These calculated values have been blurred a little, so none is exact

{"formula": "α-Al2O3", "sg": "R-3c", "case": "N on O's site next to Zn on Al's site", "xc": "approximate HSE", "remark": "N_O–Zn_Al(+4) may not be converged; the host may rearrange around N_O–Zn_Al(+3)", "(4+/3+) level relative to the valence band maximum [eV]": 0.27}
{"formula": "monoclinic HfO₂", "sg": "No. 14", "case": "point defect Nb_Hf", "xc": "approximate HSE", "(+/0) level relative to the valence band maximum [eV]": 3.98}
{"formula": "HfSiO4", "sg": "I41/amd", "case": "F on O's site next to a vacancy of Hf", "xc": "approximate HSE", "(-/3-) level relative to the valence band maximum [eV]": 1.83}
{"formula": "alpha-quartz SiO₂", "sg": "No. 154", "case": "Oᵢ–Ge_Si pair", "xc": "approximate HSE", "pair binding energy (positive if bound) for Ge_Si⁰ + Oᵢ⁺ -> (Ge_Si-Oᵢ)⁺ [eV]": 0.5}
{"formula": "C", "sg": "Fd-3m", "case": "Be on C's site next to P on C's site", "xc": "approximate HSE", "pair binding energy (positive if bound) for Be_C²⁻ + P_C⁺ -> (Be_C-P_C)⁻ [eV]": 1.94}
{"formula": "monoclinic ZrO₂", "case": "Y_Zr–La_Zr pair", "xc": "approximate HSE", "pair binding energy (positive if bound) for La_Zr⁰ + Y_Zr⁰ -> (La_Zr-Y_Zr)⁰ [eV]": 0.88}
{"formula": "GaN", "case": "Sc_Ga–Ca_Ga pair", "xc": "approximate HSE", "pair binding energy (positive if bound) for Ca_Ga⁻ + Sc_Ga⁰ -> (Ca_Ga-Sc_Ga)⁻ [eV]": 0.58}
{"formula": "4H-SiC", "case": "B_Si–B_Si pair", "xc": "approximate HSE", "pair binding energy (positive if bound) for B_Si⁻ + B_Si⁻ -> (B_Si-B_Si)²⁻ [eV]": -0.26}
{"formula": "tetragonal SrTiO3", "sg": "I4/mcm", "case": "Na on Sr's site next to Nb on Ti's site", "xc": "approximate HSE", "remark": "sensitive to the host's soft mode; the perfect host can distort, which the reference lacks", "pair binding energy (positive if bound) for neutral defects [eV]": 2.85}
{"formula": "diamond cubic Si", "sg": "Fd-3m", "case": "Ga on Si's site next to Zn on Si's site", "xc": "approximate HSE", "pair binding energy (positive if bound) for neutral defects [eV]": 0.96}
{"formula": "GaAs", "case": "v_Ga–Mg_Ga pair", "xc": "approximate HSE", "remark": "Mg_Ga–v_Ga can rearrange into a lower defect; v_Ga can rearrange into a lower defect", "pair binding energy (positive if bound) for Mg_Ga⁻ + v_Ga²⁻ -> (Mg_Ga-v_Ga)³⁻ [eV]": -0.12}
{"formula": "beta-Ga2O3", "sg": "C2/m", "case": "F on O's site next to Li on Ga's site", "xc": "approximate HSE", "(0/-) level's depth below the conduction band minimum [eV]": 2.73}
{"formula": "GaSb", "case": "Ti hopping between interstitial positions, +1 charge state, unpaired electrons: 3", "xc": "approximate r²SCAN", "remark": "The search reached its limit of time before it had tried every likely hop, so a lower path is likelier than usual", "3D migration barrier [eV]": 1.82}
{"formula": "CuAu-I ordered InGaAs2", "sg": "P-4m2", "case": "Sn on In's site next to a vacancy of Ga, an ordered alloy", "xc": "approximate HSE", "remark": "Sn_In–v_Ga can rearrange into a lower defect; v_Ga can rearrange into a lower defect", "pair binding energy (positive if bound) for Sn_In⁺ + v_Ga²⁻ -> (Sn_In-v_Ga)⁻ [eV]": 0.6}
{"formula": "h-BN", "sg": "P63/mmc", "case": "N on B's site next to O on N's site", "xc": "approximate HSE", "remark": "some electrons of N_B–O_N(-2) may be the host's own; the host may rearrange around N_B(-1)", "pair binding energy (positive if bound) for N_B⁻ + O_N⁻ -> (N_B-O_N)²⁻ [eV]": 5.11}
{"formula": "zinc blende SiGe", "case": "Sb_Si–P_Ge pair, an ordered alloy", "xc": "approximate HSE", "pair binding energy (positive if bound) for neutral defects [eV]": 0.38}
{"formula": "HfZrO4", "sg": "Pc", "case": "Si on Hf's site next to a vacancy of O, an ordered alloy", "xc": "approximate HSE", "pair binding energy (positive if bound) for Si_Hf⁰ + v_O⁰ -> (Si_Hf-v_O)⁰ [eV]": 0.46}
{"formula": "AlN", "case": "Zn_Al–Si_Al pair", "xc": "approximate HSE", "remark": "at or just beyond a band edge in HSE06", "(0/2-) level relative to the valence band maximum [eV]": 6.24}
{"formula": "MgO", "case": "K hopping between interstitial positions, +1 charge state", "xc": "approximate r²SCAN", "remark": "The lowest form's or the saddle's largest moves, in the smaller cell and then in HSE06, add up to over 0.8 Å, so HSE06's value is less sure", "3D migration barrier [eV]": 0.44}
{"formula": "InP", "case": "C_P–C_P pair", "xc": "approximate HSE", "(2+/2-) level relative to the valence band maximum [eV]": 0.85}
{"formula": "alpha-SnO", "sg": "No. 129", "case": "N_O–K_Sn pair", "xc": "approximate HSE", "pair binding energy (positive if bound) for neutral defects [eV]": -1.21}
{"formula": "rhombohedral perovskite LaAlO₃", "case": "v_O–v_Al pair", "xc": "approximate HSE", "(-/2-) level relative to the valence band maximum [eV]": 4.32}
{"formula": "bixbyite Sc₂O₃", "case": "vacancy-assisted diffusion of substitutional Ca on Sc sites, -4 charge state", "xc": "approximate r²SCAN", "remark": "The guest and the vacancy have formal charges of one sign, so they may repel, and be kept together only by the definition", "3D migration barrier [eV]": 2.33}
{"formula": "bixbyite Y₂O₃", "case": "Si_Y–Hf_Y pair", "xc": "approximate HSE", "(-/2-) level relative to the valence band maximum [eV]": 5.36}